Task: estimate the ML-DFT-r2SCAN result for a neutral oxygen vacancy in Li₂CoO₂ (P3̄m1, trigonal).
Answer: vacancy-induced change in total magnetic moment 0.01 Bohr magnetons

Task: estimate the ML-DFT-r2SCAN result for a neutral copper vacancy in LaZn₁₁Cu₆Ag₄ (P3̄m1, trigonal).
Answer: vacancy-induced change in total magnetic moment 0.00 Bohr magnetons